A fitted model's guesses for known or invented materials.

Calculations on Na23In(BN2)12 [Cm] with ML-DFT (r2SCAN) yield an electronic part of the relative permittivity at the r²SCAN level of 3.10.
With ML-HSE06+D3, we obtain for CaMg2Ga2P4 [R-3m] an ε<sub>inf</sub> of 8.5.
With ML-r2SCAN0, we obtain for Mg3Nb2TcO10 [Cccm] an ε<sub>inf</sub> of 4.10.
With ML-DFT (r2SCAN), we obtain for Ba<sub>3</sub>P<sub>2</sub>F<sub>4</sub> [P2/c] an electronic part of the relative permittivity at the r²SCAN level of 4.61.
With ML-hybrid DFT (HSE06), we obtain for Ga<sub>2</sub>SiO<sub>5</sub> [Fmmm] an ε<sub>inf</sub> of 3.13.
Calculations on GeSb4SiO7(BiO3)2 [P1] with ML-hybrid DFT (HSE06) yield an ε<sub>inf</sub> of 4.09.
Calculations on PtThRb<sub>2</sub>O<sub>4</sub> [P1] with ML-hybrid DFT (HSE06) yield an ε<sub>inf</sub> of 3.83.
Calculations on W<sub>3</sub>Mg<sub>4</sub>GdSr<sub>2</sub>N<sub>11</sub> [P-1] with ML-hybrid DFT (HSE06) yield an ε<sub>inf</sub> of 4.88.
Calculations on U(P2S6)2 [I41/a] with ML-DFT (r2SCAN) yield an electronic part of the relative permittivity at the r²SCAN level of 4.93.
With ML-r2SCAN and HSE06, we obtain for Ta<sub>7</sub>LuO<sub>19</sub> [P-6c2] an ε<sub>inf</sub> of 4.66.
Calculations on HfGeO<sub>4</sub> (hafnium germanate) [I4<sub>1</sub>/amd] with ML-PBE0 yield an ε<sub>inf</sub> of 3.68.
With ML-DFT (r2SCAN), we obtain for HgRb<sub>2</sub>Se [P-6m2] an electronic part of the relative permittivity at the r²SCAN level of 4.60.
Calculations on Tc<sub>2</sub>GaLa<sub>5</sub>O<sub>13</sub> [Pm] with ML-DFT (r2SCAN) yield an electronic part of the relative permittivity at the r²SCAN level of 5.31.
With ML-hybrid DFT (HSE06), we obtain for ZrHf<sub>15</sub>O<sub>32</sub> [P1] an ε<sub>inf</sub> of 4.33.
Calculations on MgSi2O5 [Pbam] with ML-DFT (r2SCAN) yield an ε<sub>inf</sub> of 3.04.
Calculations on Sc<sub>2</sub>Sr<sub>4</sub>NaB<sub>8</sub>O<sub>18</sub>IBr<sub>2</sub> [P4<sub>2</sub>nm] with ML-DFT (r2SCAN) yield an ε<sub>inf</sub> of 3.00.
Calculations on Al<sub>2</sub>U<sub>2</sub>ThCaO<sub>12</sub> [Pm] with ML-hybrid DFT (HSE06) yield an ε<sub>inf</sub> of 4.34.
Calculations on AlInMgS<sub>4</sub> [I-4] with ML-DFT (r2SCAN) yield an ε<sub>inf</sub> of 4.54.
With ML-hybrid DFT (HSE06), we obtain for K<sub>2</sub>MoCl<sub>6</sub> (potassium hexachloromolybdate(IV)) [C2/m] an ε<sub>inf</sub> of 3.14.
With ML-hybrid DFT (HSE06), we obtain for Ba<sub>3</sub>NiNb<sub>2</sub>O<sub>9</sub> (barium nickel niobate) [P1] an ε<sub>inf</sub> of 4.50.
With ML-hybrid DFT (HSE06), we obtain for CdSbS2Br [Pnma] an ε<sub>inf</sub> of 7.12.
Calculations on Al<sub>3</sub>Pr<sub>3</sub>Sr<sub>3</sub>SiO<sub>14</sub> [C2/c] with ML-hybrid DFT (HSE06) yield an ε<sub>inf</sub> of 3.37.
Calculations on Na3SbS4 [P-421c] with ML-r2SCAN and r2SCAN+rVV10 yield an ε<sub>inf</sub> of 4.34.
Calculations on OsSi [P213] with ML-HSE06, on the structure from r2SCAN yield a high-frequency dielectric constant (HSE06) of 17.7.
With ML-hybrid DFT (HSE06), we obtain for Tl3ZnFe3Ni2O12 [P-1] an ε<sub>inf</sub> of 5.43.
Calculations on Ba3IrO6 [P-1] with ML-DFT (r2SCAN) yield an electronic part of the relative permittivity at the r²SCAN level of 5.41.
With ML-DFT (r2SCAN), we obtain for TeSeO [P2<sub>1</sub>] an electronic part of the relative permittivity at the r²SCAN level of 7.98.
Calculations on ZrSn<sub>2</sub>GeO<sub>6</sub> [R3m] with ML-DFT (r2SCAN) yield an electronic part of the relative permittivity at the r²SCAN level of 5.39.
With ML-DFT (r2SCAN), we obtain for MgY<sub>2</sub>Se<sub>2</sub>S<sub>2</sub> [R-3m] an electronic part of the relative permittivity at the r²SCAN level of 5.56.
Calculations on MgZrNi2Bi2 [I-42d] with ML-DFT (r2SCAN) yield an ε<sub>inf</sub> of 24.9.
With ML-hybrid DFT (HSE06), we obtain for Na3RhO4 [I-42m] an ε<sub>inf</sub> of 4.08.
Calculations on K<sub>2</sub>SiTe<sub>3</sub>O<sub>12</sub> [R-3m] with ML-HSE06, on the structure from r2SCAN yield a high-frequency dielectric constant (HSE06) of 3.27.